formula, functional, remark, threshold shift [V]
a-SiO2/a-HfO2 heterostructure with a ternary oxide interlayer of 50 cation% Li and 50 cation% Ho, ML-r²SCAN, a learned potential made the glass; this method failed a lab check; the HfO2 is largely crystalline, -0.658
a-SiO2/a-HfO2 heterostructure with a ternary oxide interlayer of 50 cation% B and 50 cation% In, ML-r²SCAN, a learned potential made the glass; this method failed a lab check; the HfO2 is largely crystalline, -0.122